Surrogate-model predictions

compound, symmetry, case, method, association energy (energy released on pairing) for E_F at the CBM [eV]
monoclinic hafnium oxide, "P2_1/c, No. 14", W–Co defect pair (W_Hf–Co_i), ML-HSE06, 0.91